ML estimates for known or invented materials (not simulated directly)

Crystal & Space group & Method & Shear modulus [GPa] \\
\hline
MnBa$_3$O$_5$ & I4/mcm, no. 140 & ML-r²SCAN & 37.0 \\
W$_2$CsNaO$_6$ & P6/mmm, no. 191 & ML-r²SCAN & 71 \\
AgSr$_2$ & I4/mmm, no. 139 & ML-r²SCAN & 11.3 \\
CuTi$_3$S & Cmcm, no. 63 & ML-r²SCAN & 65 \\
Ba2Gd2HRuN4 & P1 & ML-r²SCAN & 41.0 \\
SrLuIO6 & P-31c & ML-r²SCAN & 42.4 \\
Ir$_3$PdLa$_2$ & Aea2, no. 41 & ML-r²SCAN & 51 \\
SnCrF$_7$ & Imma, no. 74 & ML-r2SCAN+U & 25.2 \\
Zr2TiO6 & C2/c & ML-r²SCAN & 71 \\
Ga$_3$Rh$_4$ZrLa$_2$ & P$\bar{4}$m2, no. 115 & ML-r²SCAN & 28.6 \\
Fe$_{12}$Pr$_4$P$_{11}$ & Cm, no. 8 & ML-r²SCAN & 60 \\
Y6ScGd & I4/mmm & ML-r²SCAN & 24.4 \\